Estimates for ideal, clean interfaces

We ran ML-estimated r2SCAN+rVV10 on Ba5Nb4O15(0001) [P-3m1]/Mg2GeO4(111) [Fd-3m] and found that its W_sep is 1.96 J/m^2. When Ca(001) on ZrO2(001) (tetragonal zirconia structure) is calculated with ML-estimated r2SCAN+rVV10 (remark: this method failed a lab check: a work of adhesion's change between two substrates), the W_sep is 1.53 J/m^2. When Ti2GaC(0001) [P6_3/mmc]/Pt3Si(110) [C2/m] is calculated with ML-estimated r2SCAN+rVV10, the W_sep is 5.3 J/m^2. When Be(0001) [P6_3/mmc]/YMg(110) [Pm-3m] is calculated with ML-estimated r2SCAN+rVV10, the W_sep is 2.66 J/m^2. When YSi2(001) [I4_1/amd]/PbTi3O7(001) [P2_1/m] is calculated with ML-estimated r2SCAN+rVV10 (remark: this method failed a lab check: work of separation), the W_sep is 0.95 J/m^2. We ran ML-estimated r2SCAN+rVV10 on ScNiBi(100) [F-43m]/NaCl(100) [Fm-3m] and found that its W_sep is 0.44 J/m^2. We ran ML-estimated r2SCAN+rVV10 on TbMg(110) [Pm-3m]/Ta(110) [Im-3m] and found that its W_sep is 2.79 J/m^2. We ran ML-estimated r2SCAN+rVV10 on TiSb2(101) [I4/mcm]/Y2BiO2(103) [I4/mmm] and found that its W_sep is 1.03 J/m^2. When P6/mmm FeSn(20-21) on R-3c Ga2O3(01-12) is calculated with ML-estimated r2SCAN+rVV10 (remark: this method failed a lab check: work of separation), the W_sep is 1.26 J/m^2. We ran ML-estimated r2SCAN+rVV10 on CoSi2(111) [Fm-3m]/SnS2(0001) [P-3m1] (remark: this method failed a lab check: work of separation) and found that its W_sep is 1.16 J/m^2. When Ta(110) [Im-3m]/Co(0001) [P6_3/mmc] is calculated with ML-estimated r2SCAN+rVV10, the W_sep is 4.91 J/m^2. When CoGe2(110) [Cmce]/HoMg(110) [Pm-3m] is calculated with ML-estimated r2SCAN+rVV10, the W_sep is 2.98 J/m^2. We ran ML-estimated r2SCAN+rVV10 on YPd3(100) [Pm-3m]/Nd2O2Se(01-11) [P-3m1] (remark: this method failed a lab check: work of separation) and found that its W_sep is 1.45 J/m^2. We ran ML-estimated r2SCAN+rVV10 on IrGe(011) [Pnma]/SrSn(010) [Cmcm] and found that its W_sep is 1.45 J/m^2. When P-6m2 WC(10-10) on P4/mmm TiAlN2(001) [rock salt (100)] is calculated with ML-estimated r2SCAN+rVV10, the W_sep is 4.31 J/m^2. We ran ML-estimated r2SCAN+rVV10 on I4/mmm VNi3(001) on Fm-3m NaI(100) (remark: this method failed a lab check: work of separation) and found that its W_sep is 0.68 J/m^2. We ran ML-estimated r2SCAN+rVV10 on La(111) [Fm-3m]/CuAl2(211) [I4/mcm] and found that its W_sep is 2.58 J/m^2. We ran ML-estimated r2SCAN+rVV10 on P63/mmc Re(10-11) on Fm-3m Co(110) and found that its W_sep is 5.14 J/m^2. When P63/mmc VP(10-10) on P213 OsSi(100) is calculated with ML-estimated r2SCAN+rVV10 (remark: this method failed a lab check: work of separation), the W_sep is 3.06 J/m^2. When P6/mmm TiB2(0001) on I-4 InPS4(100) is calculated with ML-estimated r2SCAN+rVV10 (remark: this method failed a lab check: work of separation), the W_sep is 3.66 J/m^2. We ran ML-estimated r2SCAN+rVV10 on Y2BiO2(103) [I4/mmm]/BaSiO3(001) [P2_12_12_1] (remark: this method failed a lab check: work of separation) and found that its W_sep is 1.07 J/m^2. We ran ML-estimated r2SCAN+rVV10 on C2/m Ni3Sn4(20-1) on Pnma PtSi(101) and found that its W_sep is 2.47 J/m^2. We ran ML-estimated r2SCAN+rVV10 on Zn(0001) on MoB2(01−12) (rhombohedral MoB2 structure) (remark: this method has passed no lab check, and failed one on pairs that react) and found that its W_sep is 2.53 J/m^2. When Na(110) [Im-3m]/HfO2(001) [P4_2/nmc] is calculated with ML-estimated r2SCAN+rVV10 (remark: this method failed a lab check: work of separation), the W_sep is 0.87 J/m^2. When NbGe2(0001) [P6_222]/Mg2Sn(111) [Fm-3m] is calculated with ML-estimated r2SCAN+rVV10 (remark: this method failed a lab check: work of separation), the W_sep is 1.71 J/m^2. We ran ML-estimated r2SCAN+rVV10 on ZrTe2(0001) [P-3m1]/YB6(111) [Pm-3m] and found that its W_sep is 0.47 J/m^2. When YbIn(110) [Pm-3m]/TaNi2(110) [I4/mmm] is calculated with ML-estimated r2SCAN+rVV10, the W_sep is 2.84 J/m^2. When Ti2O3(0001) [R-3c]/Ti2GaN(0001) [P6_3/mmc] is calculated with ML-estimated r2SCAN+rVV10, the W_sep is 3.19 J/m^2. We ran ML-estimated r2SCAN+rVV10 on Pm-3n Cr3Si(110) on I4/mcm CuAl2(211) and found that its W_sep is 4.44 J/m^2. We ran ML-estimated r2SCAN+rVV10 on W(111) [Im-3m]/As2Te3(001) [C2/m] (remark: this method failed a lab check: work of separation) and found that its W_sep is 3.36 J/m^2. We ran ML-estimated r2SCAN+rVV10 on MgB2(10-10) [P6/mmm]/Mo3Si(111) [Pm-3n] and found that its W_sep is 6.01 J/m^2. We ran ML-estimated r2SCAN+rVV10 on I4/mcm Ta2B(101) on P63/mmc Ti2InN(10-10) and found that its W_sep is 2.56 J/m^2.